Properties predicted by machine learning for real and hypothetical materials

Calculations on the (110) surface of ScAg3 [Pm-3n] with ML-r²SCAN yield a work function of 4.16 eV. With ML-r2SCAN+rVV10, we obtain for the (201) surface of Nb3Mo3ScGe [P2/c] a work function of 4.04 eV. Calculations on the (110) surface of YAuRu2O6 [Cm] with ML-r²SCAN yield a work function of 4.98 eV. With ML-r²SCAN, we obtain for the (113) facet of MoNi2Rh [Pmm2] a work function of 4.92 eV. Calculations on the (20-21) facet of NbMnSi [P-62m] with ML-r²SCAN yield a work function of 4.24 eV. With ML-r²SCAN, we obtain for the (010) facet of Ba3Mg2In [Cmmm] a work function of 2.60 eV. Calculations on the (01-13) facet of In2Cd2O [P-3m1] with ML-r2SCAN+rVV10 yield a work function of 3.99 eV. Calculations on the (100) facet of LaCu4P3 [P4/nmm] with ML-r²SCAN yield a work function of 4.22 eV. Calculations on the (10-12) facet of TlScTi2N2 [P6_3/mmc] with ML-DFT-LDA yield a work function of 3.70 eV. Calculations on the (20-1) facet of Zr2Fe3Ga4 [C2/m] with ML-r²SCAN yield a work function of 4.22 eV. With ML-r²SCAN, we obtain for the (21-31) surface of MnScZr2S6 [R3] a work function of 4.54 eV. With ML-r²SCAN, we obtain for the (101) surface of NbW2Au [P4/nmm] a work function of 4.18 eV. With ML-r2SCAN+rVV10, we obtain for the (20-1) facet of SrLa5Te6 [P2_1/m] a work function of 2.79 eV. With ML-r²SCAN, we obtain for the (231) facet of CeMnFeB6 [Pbam] a work function of 3.76 eV. Calculations on the (121) surface of Ca12CePd8Pt2 [Immm] with ML-r²SCAN yield a work function of 2.77 eV. With ML-r²SCAN, we obtain for the (311) facet of PbIn [Fm-3m] a work function of 3.93 eV.